Estimates for ideal, clean interfaces

Ac2O3(0001)/La2O2S(0001) by ML-r²SCAN+rVV10 → work of separation 2.02 J/m²
C2/m TaTe2(20-1) on Pm-3m NdHg(111) by ML-r²SCAN+rVV10 → work of separation 1.46 J/m²
CoPt(100)/Pd2Si(10-10) by ML-r²SCAN+rVV10 → work of separation 3.76 J/m²
Ir(111)/zircon-type YVO4(110) stack by ML-r²SCAN+rVV10 (remark: this method failed a lab check: a work of adhesion's change between two substrates) → work of separation 0.97 J/m²
LaMg2(100)/PbS(100) by ML-r²SCAN+rVV10 (remark: this method failed a lab check: work of separation) → work of separation 1.5 J/m²
Pd2B(101)/InF3(11-20) by ML-r²SCAN+rVV10 (remark: this method failed a lab check: work of separation) → work of separation 0.55 J/m²
TbMg(111)/Er(10-10) by ML-r²SCAN+rVV10 → work of separation 2.05 J/m²
Ni3Sn4(20-1)/Cd(10-11) by ML-r²SCAN+rVV10 → work of separation 1.75 J/m²
MgPd(110)/ErMg(111) by ML-r²SCAN+rVV10 → work of separation 2.39 J/m²
Ta3B2(100)/YAg(110) by ML-r²SCAN+rVV10 → work of separation 2.98 J/m²
I-42d MgSiAs2(100) on R-3m SmSI(0001) by ML-r²SCAN+rVV10 → work of separation 0.24 J/m²
Zn(0001)/δ-MoN-type MoN(0001) stack by ML-r²SCAN+rVV10 (remark: this method has passed no lab check, and failed one on pairs that react) → work of separation 1.97 J/m²
Cu(100)/monoclinic HfZrO4(10-2) [ferroelectric hafnia (210)] by ML-r²SCAN+rVV10 (remark: this method failed a lab check: work of separation) → work of separation 1.21 J/m²
Im-3m Ta(110) on I-42d ZnSiAs2(100) by ML-r²SCAN+rVV10 (remark: this method failed a lab check: work of separation) → work of separation 2.83 J/m²
Pt2Si(112)/FePt(001) by ML-r²SCAN+rVV10 → work of separation 4 J/m²
Pb(100)/ZrPtGe(100) by ML-r²SCAN+rVV10 → work of separation 2.21 J/m²
R-3m Bi(0001) on Pm-3m ScAl3(100) by ML-r²SCAN+rVV10 → work of separation 0.82 J/m²
Au(100)/Ti5Si3(10-10) by ML-r²SCAN+rVV10 → work of separation 3.85 J/m²
P63/mmc Ti(10-10) on P42/mnm NiF2(100) by ML-r²SCAN+rVV10 (remark: this method failed a lab check: work of separation) → work of separation 1.9 J/m²
Rh(111)/V5Si3(100) by ML-r²SCAN+rVV10 → work of separation 5.58 J/m²
Pm-3m RuAl(110) on R-3m NaHF2(11-20) by ML-r²SCAN+rVV10 (remark: this method failed a lab check: work of separation) → work of separation 0.49 J/m²
NbGa3(001)/MnAs(10-10) by ML-r²SCAN+rVV10 → work of separation 2 J/m²
Fm-3m ZrC(100) on R-3m KPrS2(10-14) by ML-r²SCAN+rVV10 (remark: this method failed a lab check: work of separation) → work of separation 0.63 J/m²
TbNiSb(110)/KNdTe2(10-14) by ML-r²SCAN+rVV10 → work of separation 0.89 J/m²
NbIr(100)/Pt2Si(101) by ML-r²SCAN+rVV10 → work of separation 3.7 J/m²
CaMg2As2(10-11)/AgAlSe2(110) by ML-r²SCAN+rVV10 → work of separation 0.59 J/m²
W5Si3(100)/MgCu2(100) by ML-r²SCAN+rVV10 → work of separation 3.35 J/m²
Fe(110) on MgO(001) (rock salt structure) by ML-r²SCAN+rVV10 (remark: this method failed a lab check: a work of adhesion's change between two substrates) → work of separation 1.21 J/m²
PtGeSe(010)/Mg3P2(100) by ML-r²SCAN+rVV10 → work of separation 0.9 J/m²
NaYS2(10-11)/GeSe(100) by ML-r²SCAN+rVV10 → work of separation 0.36 J/m²
Nb3B4(001)/LiO(0001) by ML-r²SCAN+rVV10 (remark: this method failed a lab check: work of separation) → work of separation 6.42 J/m²
LaCu2(10-10)/Ru(0001) by ML-r²SCAN+rVV10 → work of separation 3.49 J/m²